We used a machine-learned model to estimate what the named method would give for every value below; these are not calculations or measurements. Some random noise has been added.

The ML-predicted HSE06 data give the capture energy (drop in energy on adding one neutral interstitial to the neutral cluster) for Si (Fd-3m) containing a single Zr interstitial attached to a vacancy whose nearest neighbours include four Be as about 2.54 eV.
Density functional theory with ML-predicted HSE06 puts the pairwise binding energy for Se occupying one Si site immediately neighbouring Br on the Si sublattice in Si (remark: all defects neutral) at 2.6 eV.
The entry for germanium containing the W interstitial and one W atom in an interstitial position as nearest neighbours records the ML-predicted HSE06 binding energy (neutral pair relative to its separate neutral parts, positive if bound) as about 2.2 eV.
The interstitial binding energy (relative to the existing neutral cluster and a distant neutral interstitial, positive if bound) that ML-predicted HSE06 assigns to germanium containing the Co_i defect attached to a single Sb2V defect is about 3.1 eV.
Result for a pair of adjacent defects in silicon comprising Hf substituting for Si and an extra Ag atom between lattice sites, ML-predicted HSE06 level, neutral-state binding energy: 2.0 eV.
This section concerns substitutional Zr on the Ge site immediately neighbouring the Mg-on-Si substitution in SiGe, ordered as zinc blende (the real alloy is random), whose neutral-pair binding energy (positive when the pair is more stable than its separate neutral parts) in ML-predicted HSE06 is about 1.66 eV.
Within the ML-predicted HSE06 approximation, the binding energy of the added interstitial for a single vanadium interstitial added to a cluster of two S substituted next to a vacancy in silicon (remark: all defects neutral) takes the value 1.9 eV.
If you need the complex binding energy (sum of the two neutral formation energies minus that of the neutral pair) for a substitutional H atom and one Ru atom in an interstitial position side by side in Ge, ML-predicted HSE06 gives 2.30 eV.
For the F_i defect bound to a single Si3V defect in Ge (remark: all defects neutral), ML-predicted HSE06 gives the interstitial trapping energy as 2.4 eV.
Q: What is the ML-predicted HSE06 incremental interstitial binding energy for an extra vanadium atom between lattice sites attached to a vacant site bordered by one As in substitutional positions in silicon (remark: all defects neutral)? A: about 3.0 eV.
Result for the nearest-neighbour configuration of an extra F atom between lattice sites and substitutional Mg in Ge, ML-predicted HSE06 level, binding energy (cost of moving the two defects far apart, all species neutral): about 1.6 eV.
